ML estimates for known or invented materials (not simulated directly).

compound  space group  functional  remark  maximum zone-center phonon frequency (no LO-TO splitting) [1/cm]
Sr13Y2Ti16O48  R3m  ML-r²SCAN  without LO-TO splitting  853
monoclinic AlCa3F8LuO2  C2/c, No. 15  ML-r²SCAN  without LO-TO splitting  738
hexagonal MnSb9Ti16  P6_3/mcm, No. 193  ML-r²SCAN  without LO-TO splitting  331
monoclinic Cu4KO4Tl3  C2, No. 5  ML-r²SCAN+U  without LO-TO splitting  638
ZnNi2F6  P-31m  ML-r²SCAN+U  without LO-TO splitting  492
cubic LaO6Yb3  Ia-3, No. 206  ML-r²SCAN  without LO-TO splitting  562
orthorhombic Ac2FLa6NO10  I222, No. 23  ML-r²SCAN  without LO-TO splitting  553
monoclinic B2CrO4  C2/c, No. 15  ML-r²SCAN+U  without LO-TO splitting  1146
rhombohedral AgLaSTe  R-3m, No. 166  ML-r²SCAN+rVV10  without LO-TO splitting  253
hexagonal Au3Ca5Ga2Sn5  P6_3mc, No. 186  ML-r²SCAN  without LO-TO splitting  215
triclinic Na4Pt7  P-1, No. 2  ML-r²SCAN  without LO-TO splitting  229
rhombohedral C4CaFe3S12  R3, No. 146  ML-r²SCAN+U  without LO-TO splitting  1068
RbBa2TlI6  R-3  ML-r²SCAN+U+rVV10  without LO-TO splitting  127
triclinic CrCu9In3Ni3O18  P-1, No. 2  ML-r²SCAN+U  without LO-TO splitting  655
orthorhombic Bi4O7Si2Te3  Cmc2_1, No. 36  ML-r²SCANh  without LO-TO splitting  989
monoclinic Al2Cu2SSe3  C2, No. 5  ML-r²SCAN  without LO-TO splitting  412